Surrogate-model predictions

Task: estimate the ML-HSE06 result for iron hopping between interstitial positions in 3C-carborundum (singly positive).
Answer: migration barrier 2.47 eV

Q: What does ML-predicted HSE06 give for a copper–aluminum defect pair (Cu$_\text{i}$–Al$_\text{Hf}$) in monoclinic hafnium(IV) oxide (remark: shallow levels aren't counted)?
A: The (+/2+) charge transition level above the VBM is 0.81 eV.